amorphous Co65B29Zr6 by ML-r2SCAN meta-GGA (remark: a learned potential made the glass; the modulus is about 15% above a fully relaxed glass's) -> modulus of elasticity in tension 196 GPa
a-Si0.55Al0.22La0.18Ta0.05O1.82 by ML-r2SCAN+rVV10 (remark: a learned potential made the glass) -> modulus of elasticity in tension 76 GPa
amorphous Sn64Zn29In7 oxide by ML-r2SCAN+rVV10 (remark: a learned potential made the glass) -> modulus of elasticity in tension 120 GPa
a-Si0.43Li0.37B0.2O1.34 by ML-r2SCAN+rVV10 (remark: a learned potential made the glass) -> modulus of elasticity in tension 60 GPa
a-Fe0.51Nb0.05B0.44 by ML-r2SCAN meta-GGA (remark: a learned potential made the glass; the modulus is about 15% above a fully relaxed glass's) -> modulus of elasticity in tension 231 GPa
a-Sn0.5Pb0.3W0.12Al0.08O1.78 by ML-r2SCAN+rVV10 (remark: a learned potential made the glass) -> modulus of elasticity in tension 65 GPa
W0.71Si0.07B0.22 metallic glass by ML-r2SCAN meta-GGA (remark: a learned potential made the glass; the modulus is about 15% above a fully relaxed glass's) -> modulus of elasticity in tension 263 GPa
a-Ga0.19P0.81 by ML-r2SCAN+rVV10 (remark: a learned potential made the glass) -> modulus of elasticity in tension 57 GPa